# Predictions of a model fitted to DFT

CdAl₃SnAs₅ (space group #1) | ML-r2SCAN+rVV10 | heat of formation: -0.42 eV/atom